Note: every value here is a machine-learned estimate of the named method's result; none was calculated or measured. Some random noise has been added.

For the relaxed separation work (lower of the values for leaving the impurity on the film or on the substrate) for the Pd(111)-on-tetragonal zirconia-type HfO2(101) interface carrying C at an areal density of 6.7 nm^-2 (remark: this method failed a lab check: a work of adhesion's change between two substrates), the estimated r2SCAN+rVV10 value is 1.4 J/m².
With the estimated r2SCAN+rVV10 functional, the work of separation for NiAl(110)/ZrSi(111) with Cl at 13.0 atoms per nm² between film and substrate (remark: this method has passed no lab check, and failed one on pairs that react) works out to about 1.2 J/m².
Density functional theory with estimated r2SCAN+rVV10 puts the interfacial work of separation (both surfaces relaxed, impurity retained by the one that binds it more strongly) for the W(110)/Pd2Si(11-21) junction incorporating 1.2e15 atoms/cm² of F (remark: this method has passed no lab check, and failed one on pairs that react) at 0.55 J/m².
Using estimated r2SCAN+rVV10, we find that the work of separation (relaxed separated slabs minus the joined interface, per unit area, with the impurity on its preferred side) for a layer of Os(0001) on a substrate of RuSi(110) with 14.3 atoms/nm² of O sandwiched between them (remark: this method has passed no lab check, and failed one on pairs that react) is 1.5 J/m².
The short answer is that the estimated DFT (r2SCAN) work of separation (relaxed separated slabs minus the joined interface, per unit area, with the impurity on its preferred side) for the Sn(100)/PtSi(111) stack with 10.5 atoms of C per square nanometre between the layers (remark: not checked against measurements) is about 1.0 J/m².
The estimated r2SCAN+rVV10 result for the interfacial work of separation of the Ir(111)/rock salt-type TaN(001) interface with 1.2e15 Cl atoms per square centimetre (remark: this method has passed no lab check, and failed one on pairs that react) is 0.7 J/m².
For a system consisting of NiAl(110) in contact with Y-terminated YB2(0001) across an interface containing 1.2e15 atoms/cm² of Cr (remark: not checked against measurements), the estimated DFT (r2SCAN) work of separation (relaxed, with the impurity staying on whichever surface gives the lower energy) is 2.4 J/m².
At the estimated DFT (r2SCAN) level, the film-substrate work of separation (including relaxation, with the impurity remaining on the surface where it is more stable) for the W(110)-on-polar orthorhombic hafnia-type ZrO2(110) interface carrying 5.4 O atoms per square nanometre (remark: not checked against measurements) is 1.1 J/m².
For the relaxed film-substrate work of separation of a film of Zn(0001) on AlF3(01-12) with Mn at a dose of 1.0e15 cm^-2 at the interface (remark: this method failed a lab check: a work of adhesion's change between two substrates), estimated r2SCAN+rVV10 yields about 0.09 J/m².
When the W(110)/S-terminated Ti2SC(0001) interface with an amount of B equivalent to 0.33 ML (remark: this method has passed no lab check, and failed one on pairs that react) is treated with estimated r2SCAN+rVV10, the work of separation (relaxed, with the impurity staying on whichever surface gives the lower energy) is 1.70 J/m².
Note on an overlayer of Al3Sc(111) on WSi-terminated W5Si3(110) with a sheet density of 3.7e14 Mg atoms per cm² at the buried interface (remark: this method has passed no lab check, and failed one on pairs that react): relaxed adhesion energy (work per area to split the interface, minimized over which surface keeps the impurity) with estimated r2SCAN+rVV10 is 2.00 J/m².
When Sb(0001) in contact with YB6(111) across an interface containing an amount of F equivalent to 1.57 ML (remark: this method has passed no lab check, and failed one on pairs that react) is treated with estimated r2SCAN+rVV10, the relaxed interfacial work of separation is 0.4 J/m².
In the case of the Cr(110)/C-terminated WC(0001) interface with an amount of S equivalent to 0.17 ML (remark: not checked against measurements), the relaxed adhesion energy (work per area to split the interface, minimized over which surface keeps the impurity) from estimated DFT (r2SCAN) is about 5.9 J/m².
